Learned estimates of DFT results for known or invented materials (not calculations)

* trigonal O₆SiZr₂ in P3₁, no. 144: ML-r2SCAN, quasi-harmonic to first order mean linear thermal expansion coefficient at 300 K from r2SCAN 6 ppm/K
* triclinic Ag₅Al₂Ge₃KS₁₁ in P1̄, no. 2: ML-r2SCAN+rVV10, quasi-harmonic to first order mean linear thermal expansion coefficient at 300 K from r2SCAN 13 ppm/K
* monoclinic MoO₅W in P2₁, no. 4: ML-r2SCAN orientation-averaged linear expansion coefficient α(300 K) 4 ppm/K
* Y8UAl2ZnIr in Cmcm: ML-r2SCAN, quasi-harmonic to first order mean linear thermal expansion coefficient at 300 K from r2SCAN 11 ppm/K
* cubic InMn₂₃Rh₆ in Fm3̄m, no. 225: ML-r2SCAN, quasi-harmonic to first order mean linear thermal expansion coefficient at 300 K from r2SCAN 13 ppm/K
* BaSb2O6 in P-31m: ML-r2SCAN orientation-averaged linear expansion coefficient α(300 K) 5 ppm/K
* tetragonal HgMgTe₄Zn₂ in I4̄2m, no. 121: ML-r2SCAN+rVV10, quasi-harmonic to first order mean linear thermal expansion coefficient at 300 K from r2SCAN 7 ppm/K
* rhombohedral Ge₂Li₂NiRh₅V₄ in R3m, no. 160: ML-r2SCAN, quasi-harmonic to first order mean linear thermal expansion coefficient at 300 K from r2SCAN 9 ppm/K
* orthorhombic B₃Bi₁₂Hf₂O₄₄P₇ in Pmn2₁, no. 31: ML-r2SCAN orientation-averaged linear expansion coefficient α(300 K) 8 ppm/K
* rhombohedral Ni₉Sc₂Y in R3̄m, no. 166: ML-r2SCAN, quasi-harmonic to first order mean linear thermal expansion coefficient at 300 K from r2SCAN 11 ppm/K
* orthorhombic Co₂Ge₂La₂PrSi₄ in Immm, no. 71: ML-r2SCAN, quasi-harmonic to first order mean linear thermal expansion coefficient at 300 K from r2SCAN 11 ppm/K
* tetragonal Ho₂O₅PtSr in P4/mbm, no. 127: ML-r2SCAN orientation-averaged linear expansion coefficient α(300 K) 11 ppm/K
* rhombohedral FeGeMnSi in R3̄m, no. 166: ML-r2SCAN, quasi-harmonic to first order mean linear thermal expansion coefficient at 300 K from r2SCAN 15 ppm/K
* monoclinic CaLi₁₀Mg₃O₉ in P2₁/c, no. 14: ML-r2SCAN, quasi-harmonic to first order mean linear thermal expansion coefficient at 300 K from r2SCAN 16 ppm/K
* triclinic As₃O₁₈RuSrV₄ in P1̄, no. 2: ML-r2SCAN, quasi-harmonic to first order mean linear thermal expansion coefficient at 300 K from r2SCAN 6 ppm/K
* orthorhombic B₂CaOs in Pnma, no. 62: ML-r2SCAN orientation-averaged linear expansion coefficient α(300 K) 7 ppm/K